a-Hf₀.₄₂La₀.₂₇Pb₀.₁₇Si₀.₁₄O₁.₆₉₅ by ML-r²SCAN (remark: a learned potential made the glass) => static k value 19
a-Al₀.₄₃N₀.₄₂O₀.₀₇H₀.₀₈ (2.879 g/cm3) by ML-r²SCAN (remark: a learned potential made the glass) => static k value 8
a-Ni₀.₁Si₀.₆₄N₀.₀₈Cl₀.₁₈ (2.523 g/cm3) by ML-r²SCAN (remark: a learned potential made the glass) => static k value 16
a-Si-Zn-In-O (cation ratio Si:Zn:In = 83:9:8) by ML-r²SCAN (remark: a learned potential made the glass) => static k value 4.9
a-In₀.₁₄Hf₀.₁₄Se₀.₇₂ by ML-r²SCAN (remark: a learned potential made the glass) => static k value 17
a-Ge₀.₀₈As₀.₁₅Sb₀.₁₃S₀.₆₄ by ML-r²SCAN (remark: a learned potential made the glass) => static k value 10
a-Sn₀.₄₉Zn₀.₃₄Si₀.₁₇O₁.₆₆ by ML-r²SCAN (remark: a learned potential made the glass) => static k value 12
amorphous Si45Al44Li11 oxide by ML-r²SCAN (remark: a learned potential made the glass) => static k value 5.9
amorphous Sn54Mo46 oxynitride with 34% N by ML-r²SCAN (remark: a learned potential made the glass) => static k value 21
amorphous Hf70Y23Si7 oxynitride with 13% N by ML-r²SCAN (remark: a learned potential made the glass) => static k value 19
a-Li₀.₅₄La₀.₄₃Mg₀.₀₃O₀.₉₄₅ by ML-r²SCAN (remark: a learned potential made the glass) => static k value 19
a-Ga₀.₅₂P₀.₃Ge₀.₁₈O₁.₈₉ by ML-r²SCAN (remark: a learned potential made the glass) => static k value 7.3
amorphous Ta76Ge15Lu9 oxide by ML-r²SCAN (remark: a learned potential made the glass) => static k value 16
a-Sn21Ge6As14Se59 (at.%) by ML-r²SCAN (remark: a learned potential made the glass) => static k value 19
amorphous Ir56W31B13 oxynitride with 50% N by ML-r²SCAN (remark: a learned potential made the glass) => static k value 17
a-Si₀.₅₉K₀.₂₅P₀.₁₆O₁.₇₀₅ by ML-r²SCAN (remark: a learned potential made the glass) => static k value 5.1
amorphous P62Cu15Zr12Y11 oxide by ML-r²SCAN (remark: a learned potential made the glass) => static k value 8
a-In₀.₀₄Ge₀.₂₃Sb₀.₀₈Se₀.₆₅ by ML-r²SCAN (remark: a learned potential made the glass) => static k value 11
a-Te₀.₆Si₀.₃Mg₀.₁O₁.₉ by ML-r²SCAN (remark: a learned potential made the glass) => static k value 13
a-HfYOxNy (Hf:Y = 86:14, O:N = 58:42) by ML-r²SCAN (remark: a learned potential made the glass) => static k value 24
a-Ge₀.₂As₀.₁₆Se₀.₆₄ by ML-r²SCAN (remark: a learned potential made the glass) => static k value 9
a-Ti₀.₆₇Ta₀.₁₇Zr₀.₁₆O₂.₀₈₅ by ML-r²SCAN (remark: a learned potential made the glass) => static k value 27
a-In₀.₆₆Al₀.₂₉Ga₀.₀₅O₁.₅ by ML-r²SCAN (remark: a learned potential made the glass) => static k value 14
a-Mg₀.₁₈Ge₀.₁₃Te₀.₆₉ by ML-r²SCAN (remark: a learned potential made the glass) => static k value 23
a-Si₀.₄₃Al₀.₃₂Ta₀.₂₅O₁.₉₆₅ by ML-r²SCAN (remark: a learned potential made the glass) => static k value 6.9
a-SiHfOxNy (Si:Hf = 69:31, O:N = 53:47) by ML-r²SCAN (remark: a learned potential made the glass) => static k value 10
a-Zn₀.₃₁In₀.₃₁Ga₀.₂₄Hf₀.₁₄O₁.₄₁₅ by ML-r²SCAN (remark: a learned potential made the glass) => static k value 15
a-Ag₀.₁₇Sb₀.₃₅Te₀.₂₁S₀.₂₇ by ML-r²SCAN (remark: a learned potential made the glass) => static k value 31
amorphous Si57B30Ti13 oxide by ML-r²SCAN (remark: a learned potential made the glass) => static k value 4.4
a-Zr₀.₈₂Zn₀.₁₂Si₀.₀₆O₁.₈₈ by ML-r²SCAN (remark: a learned potential made the glass) => static k value 22
amorphous B47Si45Ti8 oxide by ML-r²SCAN (remark: a learned potential made the glass) => static k value 4.0
a-AlZrOxNy (Al:Zr = 84:16, O:N = 62:38) by ML-r²SCAN (remark: a learned potential made the glass) => static k value 12